ML estimates for known or invented materials:

Crystal; Symmetry; Functional; CIELAB lightness L*
Pu₂ZrTiN; No. 123; ML-r2SCAN meta-GGA; 79.7